ML estimates for real and hypothetical materials:

formula	symmetry	system	functional	remark	result
β-Al1.5In0.5O3/β-Al1.25Ga0.75O3 on β-Ga2O3(010)	-	-	an ML model of a dielectric-dependent hybrid+SOC	this method failed a lab check	barrier height for holes going from β-Al₁.₅In₀.₅O₃ to β-Al₁.₂₅Ga₀.₇₅O₃ -0.2 eV
Tl₂ZrTe₃	P1	-	ML-r²SCAN+rVV10	-	E_form -0.7 eV/atom
VMo₃O₁₁F	P1	-	ML-r²SCAN+U	-	estimated band gap 2.1 eV
Ta₂Al₇P₇S₂O₃₇	P2	-	ML-r²SCAN	-	bulk modulus 98 GPa
Ba₂ZnN₂(001) on lutetium phosphate (110)	-	-	ML-r²SCAN+rVV10 with HSE06 band edges	-	barrier height for holes going from Ba₂ZnN₂ to LuPO₄ 6.0 eV
P₂O₅	P2₁2₁2₁	N_{P} defect	ML-DD-RSH-CAM	further charges may be stable	(0/−) defect level above the top of the valence band 5.3 eV
SrMgRhY₂	I-4m2	-	ML-r²SCAN	-	free-carrier plasma frequency 3.0 eV
non-crystalline Si₀.₆₅Ta₀.₃₅O₂.₁₇	-	-	ML-r²SCAN+rVV10	a learned potential made the glass	formation energy -3.0 eV/atom
CoIrZn₂	P4/mmm	-	ML-r²SCAN	-	estimated band gap 0.0 eV
non-crystalline Se₀.₅₄Te₀.₁₉Ge₀.₁₇Sb₀.₁	-	-	an ML model of a learned potential	-	density 4.6 g/cm³
P21/m TaSe3(001) on P-1 HfZrO4(101) [baddeleyite (-101)]	-	-	ML-r²SCAN+rVV10 with HSE06 band edges	this method failed a lab check	Schottky barrier Φn 2.9 eV
HfSnSi2Se7	C2	As on Sn's site, in the growth that favours it most	ML-r²SCAN with HSE06 band edges	further charges may be stable	formation energy with the Fermi level at midgap 0.6 eV
WAu₂	Cmc2₁	-	ML-PBEsol+SOC	-	electrical resistivity at 300 K 18 μΩ-cm
SmGaO3	Pnma	(100) surface, from the bulk band edges	ML-r²SCAN	4f levels left out	IP 7.0 eV
Nb(110) on TiSi2(010) (C49 structure)	-	-	ML-r²SCAN+rVV10	this method failed a lab check	work of separation 4.1 J m⁻²
KPt₂S₃	R-3m	-	ML-HSE06 with spin-orbit coupling where it matters, over all directions	-	me* 0.5 m_0
Sr₃ScAs₃	Pnma	-	ML-r²SCAN+rVV10	-	hole effective mass 1.5 m_0
Er₃Si₅ on N-terminated diamond(111)	-	-	ML-r²SCAN with HSE06 band edges	this method failed a lab check; 4f levels left out	Schottky barrier Φn 2.0 eV
TiZn₂	P-3m1	(10-11) surface plane	ML-r²SCAN+rVV10	-	work function 4.2 eV
Ba2InTaO6	Fm-3m	Cl on O's site, in the growth that favours it most	ML-r²SCAN with HSE06 band edges	further charges may be stable	formation energy with the Fermi level at midgap 2.2 eV
MgTiS3	Pnma	-	ML-r²SCAN	-	me* 1.0 m_0
zinc selenide (100) covered by indium(101), lattice match 2	-	-	ML-r²SCAN+rVV10	this method failed a lab check	work of separation 0.7 J m⁻²
a-Ni₀.₅₂W₀.₂₉Cr₀.₁₉	-	-	ML-r²SCAN	a learned potential made the glass	formation energy 0.2 eV/atom
Ti₅Te₄ on germanium(111)	-	-	ML-r²SCAN with HSE06 band edges	this method failed a lab check	Schottky barrier Φn 0.6 eV
Tb8O9(OH)6	C2	-	ML-r²SCAN+U+rVV10	-	E_form -3.0 eV/atom
Ca2HfO4	Pbam	Si on Hf's site	ML-HSE	further charges may be stable	(+/0) defect level above the top of the valence band 0.9 eV
non-crystalline Se₀.₅₄Si₀.₃Ga₀.₁₂Ge₀.₀₄	-	-	ML-r²SCAN+D3	a learned potential made the glass	formation energy -0.3 eV/atom
LiCI₃	R-3	(10-11) surface plane	ML-r²SCAN+rVV10	-	IP 6.2 eV
Sm₂(CN₂)₃	C2/m	-	ML-HSE	4f levels left out	estimated band gap 3.5 eV
scandium dodecaboride (100) covered by TaMoN(001)	-	-	ML-r²SCAN+rVV10	this method failed a lab check	work of separation 2.8 J m⁻²
a-Fe₀.₆Hf₀.₂₆Co₀.₀₉Si₀.₀₅	-	-	ML-r²SCAN	a learned potential made the glass; the modulus is about 15% above a fully relaxed glass's	Young's modulus 130 GPa
a-Co₀.₄₈Fe₀.₃₃B₀.₁₉	-	-	ML-r²SCAN	a learned potential made the glass	density 8.0 g/cm³